However they are worded, all statements below give machine-learned estimates of the named method's results, not calculations or measurements. Some random noise has been added.

ML-HSE06 puts the binding energy for the first-neighbour pair formed by substitutional Cl on the Si site and Ru on a host lattice site in silicon (remark: all defects neutral) at 1.8 eV.
Modelling a single As atom replacing Ge as a nearest neighbour of the O-on-Ge substitution in SiGe, ordered as zinc blende (the real alloy is random) with ML-HSE06, one finds that the binding energy (neutral pair relative to its separate neutral parts, positive if bound) is about 0.2 eV.
For the relaxed adhesion energy (work per area to split the interface, minimized over which surface keeps the impurity) for Al3Sc(111) deposited over S at an areal density of 10.4 nm^-2 on C54-type TiSi2(111) (remark: not checked against measurements), the ML-r2SCAN value is 1.2 J/m2.
Here the pair binding energy (neutral charge states, negative if unbound) for Mo substituting for Zn next to the Ba_Zn substitutional defect in zinc-blende ZnS is given by ML-HSE06 as 0.8 eV.
ML-HSE06 puts the pair binding energy (energy of the isolated neutral defects minus that of the neutral pair) for the In-on-Si substitution and a single Ru atom replacing Si in adjacent positions in the SiGe, ordered as zinc blende (the real alloy is random) lattice at 0.34 eV.
Going by ML-r2SCAN, the segregation energy per dopant atom for the Ag_i defect at the interface of TaSn2 on SiGe(001) (remark: an idealized interface) should be -2.4 eV.
Modelling an extra Au atom on the monolayer and an adsorbed Ti atom side by side in monolayer WSe2 with ML-HSE06, one finds that the binding energy (cost of moving the two defects far apart, all species neutral) is 2.6 eV.
For the pair dissociation energy (energy needed to split the neutral pair into isolated neutral defects) of a defect pair in bulk 2H-WS2 with the Al-on-W substitution next to a single S vacancy, ML-HSE06 yields 0.8 eV.
What does ML-r2SCAN give for the segregation energy per dopant atom of a single Ti interstitial at the interface of Ge(111) with an overlayer of Y (hcp) (remark: an idealized interface)? about -2.91 eV.
The work of separation obtained with ML-r2SCAN for the Ru(0001)/HfO2(001) (baddeleyite structure) interface with an amount of O equivalent to 0.23 ML (remark: not checked against measurements) is 1.6 J/m².
Within ML-r2SCAN, the interface segregation energy (referenced to the dopant inside the semiconductor, negative if the best interface site attracts it) for Be occupying one Si site at the junction of Ni3Sb and Si(001) (remark: an idealized interface) comes to -1.7 eV.
Note that the ML-r2SCAN interfacial dopant segregation energy for the Hf4CuSi4/Si(001) heterointerface hosting a substitutional Al atom (remark: an idealized interface) is about -1.2 eV.
Within ML-r2SCAN, the interfacial dopant segregation energy for interstitial Na placed at the HfN (rock salt)-on-Si(110) interface (remark: an idealized interface) comes to -0.6 eV.
Within ML-HSE06, the pair binding strength (energy by which the neutral pair lies below its separate neutral constituents) for the Hf_i defect next to an interstitial Fe atom in SrTiO3 comes to about 0.7 eV.
The bulk-to-interface segregation energy obtained with ML-r2SCAN for an interstitial H atom at the interface that SiGe(110) forms with La3In (remark: an idealized interface) is -1.6 eV.
Note on Mn at an interstitial site held at a cluster of four Ga substituted next to a vacancy in silicon (remark: all defects neutral): incremental interstitial binding energy with ML-HSE06 is 2.1 eV.
System: the first-neighbour pair formed by the Ca vacancy and one W atom in place of a host Ca atom in fluorite CaF2 (remark: all defects neutral); functional: ML-HSE06; pairwise binding energy: about 7.63 eV.
The ML-HSE06 result for the pair binding energy (neutral charge states, negative if unbound) of the nearest-neighbour pair of an extra Ag atom between lattice sites and a single Si atom replacing O in fluorite CeO2 is 1.7 eV.
